Estimates for ideal, clean interfaces

WSi2(110) with a Ce(111) overlayer by ML-predicted r2SCAN+rVV10 (remark: this method has passed no lab check, and failed one on pairs that react) → work of separation 3.08 J/m²
Ba2MgWO6(100)/BaO(100) by ML-predicted r2SCAN+rVV10 → work of separation 2.71 J/m²
NdSe(100)/OsSb2(110) by ML-predicted r2SCAN+rVV10 (remark: this method failed a lab check: work of separation) → work of separation 1.29 J/m²
P63/mmc ScAl3C3(0001) on I41/amd ScPO4(100) by ML-predicted r2SCAN+rVV10 → work of separation 1.78 J/m²
AlP(100)/Cu2ZnSnSe4(100) by ML-predicted r2SCAN+rVV10 → work of separation 1.82 J/m²
PdHg(101)/YAg(110) by ML-predicted r2SCAN+rVV10 → work of separation 2.53 J/m²
β-MoTe2(001)/wurtzite CuI(10-10) by ML-predicted r2SCAN+rVV10 (remark: this method failed a lab check: work of separation) → work of separation 0.19 J/m²
Im-3m K(111) on R-3m RbLuO2(10-14) by ML-predicted r2SCAN+rVV10 (remark: this method failed a lab check: work of separation) → work of separation 0.24 J/m²
Fe2B(101)/V(110) by ML-predicted r2SCAN+rVV10 → work of separation 5.48 J/m²
Pm-3m HoRh(111) on R-3c CaCO3(0001) by ML-predicted r2SCAN+rVV10 (remark: this method failed a lab check: work of separation) → work of separation 1.39 J/m²
I4/mmm Ca4As2O(101) on P-3m1 CaMg2Bi2(0001) by ML-predicted r2SCAN+rVV10 → work of separation 1.15 J/m²
Fe4N(110)/Te(10-10) by ML-predicted r2SCAN+rVV10 (remark: this method failed a lab check: work of separation) → work of separation 2.63 J/m²
YNi2(111)/Ba3V2O8(0001) by ML-predicted r2SCAN+rVV10 (remark: this method failed a lab check: work of separation) → work of separation 1.39 J/m²
K2PdCl6(110)/CsCl(110) by ML-predicted r2SCAN+rVV10 → work of separation 0.22 J/m²
LiPb(11-20)/YGe(001) by ML-predicted r2SCAN+rVV10 → work of separation 1.09 J/m²
SrZn2P2(10-11)/LiC(112) by ML-predicted r2SCAN+rVV10 → work of separation 0.8 J/m²
Fe4N(110)/α-W(100) by ML-predicted r2SCAN+rVV10 → work of separation 5.15 J/m²
diamond-structured C(001) with an Au(001) overlayer by ML-predicted r2SCAN+rVV10 (remark: this method failed its lab check) → work of separation 2.25 J/m²
Fm-3m CaF2(111) on R-3m Bi2Te2S(0001) by ML-predicted r2SCAN+rVV10 → work of separation 0.22 J/m²
Nb2Se3(10-1)/LiZn(110) by ML-predicted r2SCAN+rVV10 → work of separation 1.13 J/m²
TaNi2(112)/KMgF3(100) by ML-predicted r2SCAN+rVV10 (remark: this method failed a lab check: work of separation) → work of separation 0.95 J/m²
Zr2Si(001)/PbTe(100) by ML-predicted r2SCAN+rVV10 (remark: this method failed a lab check: work of separation) → work of separation 2.3 J/m²
W5Si3(100)/Ta(110) by ML-predicted r2SCAN+rVV10 → work of separation 3.68 J/m²
R-3m TlBiS2(01-12) on R-3m KLaO2(0001) by ML-predicted r2SCAN+rVV10 → work of separation 0.27 J/m²